At the ML-r2SCAN+rVV10 level, CuAlP2S6 (C2, No. 5) shows a ⟨ω_ph⟩ of 276 cm-1.
At the ML-r2SCAN meta-GGA level, SrNiGe3 (I4mm, No. 107) shows a ⟨ω_ph⟩ of 148 cm-1.
At the ML-r2SCAN meta-GGA level, Ce3RuO7 (Amm2) shows a ⟨ω_ph⟩ of 293 cm-1.
According to ML-r2SCAN+rVV10, CaSrZnP2 (Cmc2_1, No. 36) has a ⟨ω_ph⟩ of 182 cm-1.
According to ML-r2SCAN meta-GGA, GdAgOS (Cmm2, No. 35) has a ⟨ω_ph⟩ of 204 cm-1.
According to ML-r2SCAN meta-GGA, Bi3TaO7 (P4/n) has a ⟨ω_ph⟩ of 286 cm-1.
According to ML-r2SCAN+U, ZnMn3O7 (R-3, No. 148) has a ⟨ω_ph⟩ of 426 cm-1.
According to ML-r2SCAN meta-GGA, MgAg5Ge2B3S12 (P-1, No. 2) has a ⟨ω_ph⟩ of 257 cm-1.
At the ML-r2SCAN+U level, PrNdZrNbO6 (P2_1/m, No. 11) shows a ⟨ω_ph⟩ of 310 cm-1.
At the ML-r2SCAN+rVV10 level, Hg3Sc2Se6 (R3) shows a ⟨ω_ph⟩ of 125 cm-1.
At the ML-r2SCAN+U level, CaYCoCuNiF10 (I-4m2) shows a ⟨ω_ph⟩ of 252 cm-1.
According to ML-r2SCAN meta-GGA, BaZnO2(O2) (P-1, No. 2) has a ⟨ω_ph⟩ of 304 cm-1.
According to ML-r2SCAN meta-GGA, LaZr4S8 (R-3m, No. 166) has a ⟨ω_ph⟩ of 206 cm-1.
According to ML-r2SCAN meta-GGA, Hf3Cr3N (Fd-3m, No. 227) has a ⟨ω_ph⟩ of 216 cm-1.
According to ML-r2SCAN meta-GGA, YAgOS (Cmm2, No. 35) has a ⟨ω_ph⟩ of 219 cm-1.
According to ML-r2SCAN meta-GGA, RbErS2 (R-3m, No. 166) has a ⟨ω_ph⟩ of 159 cm-1.
According to ML-r2SCAN meta-GGA, CdHgS2 (Cm) has a ⟨ω_ph⟩ of 156 cm-1.
At the ML-r2SCAN+U level, NOF3 (P212121) shows a ⟨ω_ph⟩ of 488 cm-1.
According to ML-r2SCAN meta-GGA, W3O6(P2O7) (Pnma) has a ⟨ω_ph⟩ of 463 cm-1.
According to ML-r2SCAN meta-GGA, Cs2Sr(NO3)2Br2 (I4_1/amd, No. 141) has a ⟨ω_ph⟩ of 385 cm-1.
According to ML-r2SCAN meta-GGA, La15BiO24 (C2) has a ⟨ω_ph⟩ of 253 cm-1.
According to ML-r2SCAN+U, CrNbF6 (P-1, No. 2) has a ⟨ω_ph⟩ of 269 cm-1.
According to ML-r2SCAN meta-GGA, Zr5Pd4 (P4_12_12, No. 92) has a ⟨ω_ph⟩ of 131 cm-1.
According to ML-r2SCAN meta-GGA, Ag8RuS8 (Fm-3m, No. 225) has a ⟨ω_ph⟩ of 160 cm-1.
At the ML-r2SCAN meta-GGA level, CaCu2As2 (I4/mmm, No. 139) shows a ⟨ω_ph⟩ of 135 cm-1.
At the ML-r2SCAN+rVV10 level, Li6Mg4CdSi3Se14 (Pbcm, No. 57) shows a ⟨ω_ph⟩ of 202 cm-1.
At the ML-r2SCAN meta-GGA level, Yb5Si4 (P4_12_12, No. 92) shows a ⟨ω_ph⟩ of 157 cm-1.
According to ML-r2SCAN meta-GGA, AgYO2 (R-3m, No. 166) has a ⟨ω_ph⟩ of 278 cm-1.
According to ML-r2SCAN meta-GGA, MnCu2 (I4/mmm, No. 139) has a ⟨ω_ph⟩ of 169 cm-1.
According to ML-r2SCAN meta-GGA, C7H14N4OS (P-1, No. 2) has a ⟨ω_ph⟩ of 1122 cm-1.
At the ML-r2SCAN meta-GGA level, Mn2MoP4 (P4_122, No. 91) shows a ⟨ω_ph⟩ of 271 cm-1.
According to ML-r2SCAN meta-GGA, Hf5Sn4 (P4_12_12, No. 92) has a ⟨ω_ph⟩ of 127 cm-1.